Approximate values from a learned model:

When Ge1 Mo1 Si3 Ti1 in P4mm, #99 is calculated with ML-DFT (r2SCAN), the average linear thermal expansion coefficient at 300 K is 8.7 ppm/°C.

When CuLuO2 in P63/mmc is calculated with ML-r2SCAN, quasi-harmonic to first order, the mean linear thermal expansion coefficient at 300 K from r2SCAN is 2.6 ppm/°C.

We ran ML-r2SCAN, quasi-harmonic to first order on Bi3 Hf2 Te1 in P-4m2, #115 and found that its mean linear thermal expansion coefficient at 300 K from r2SCAN is 12.9 ppm/°C.

We ran ML-r2SCAN+rVV10 on Ga7 In1 Sb8 in F-43m, #216 and found that its average linear thermal expansion coefficient at 300 K is 6.5 ppm/°C.

We ran ML-r2SCAN, quasi-harmonic to first order on Co9 Fe2 Ni3 Zn3 in P2/c, #13 and found that its mean linear thermal expansion coefficient at 300 K from r2SCAN is 11.5 ppm/°C.

When Al2 Ba4 Be1 Na2 O9 in P-3m1, #164 is calculated with ML-r2SCAN, quasi-harmonic to first order, the mean linear thermal expansion coefficient at 300 K from r2SCAN is 13.8 ppm/°C.

When Si20N9O6 in C2/m is calculated with ML-DFT (r2SCAN), the average linear thermal expansion coefficient at 300 K is 3.4 ppm/°C.

We ran ML-DFT (r2SCAN) on SrPdCa2 in Cmcm and found that its average linear thermal expansion coefficient at 300 K is 17.8 ppm/°C.

When Be1 Li2 N8 Si5 in Cm, #8 is calculated with ML-r2SCAN, quasi-harmonic to first order, the mean linear thermal expansion coefficient at 300 K from r2SCAN is 4.0 ppm/°C.

We ran ML-r2SCAN, quasi-harmonic to first order on B3 Co3 Cr1 Mg2 in P2, #3 and found that its mean linear thermal expansion coefficient at 300 K from r2SCAN is 9.6 ppm/°C.

We ran ML-r2SCAN, quasi-harmonic to first order on gamma-Ni<sub>2</sub>SiO<sub>4</sub> and found that its mean linear thermal expansion coefficient at 300 K from r2SCAN is 5.8 ppm/°C.

We ran ML-r2SCAN+rVV10, quasi-harmonic to first order on Ga1 S1 Sc1 in P4/nmm, #129 and found that its mean linear thermal expansion coefficient at 300 K from r2SCAN is 16.5 ppm/°C.